Approximate values from a learned model for materials that may not exist (not calculations):

When In0.125Al0.875As0.4375P0.5625/Al0.5625Ga0.4375As on GaAs(001) is calculated with ML-HSE06+SOC (remark: this method failed a lab check), the valence band offset of In<sub>0.125</sub>Al<sub>0.875</sub>As<sub>0.4375</sub>P<sub>0.5625</sub> with respect to Al<sub>0.5625</sub>Ga<sub>0.4375</sub>As is -0.40 eV.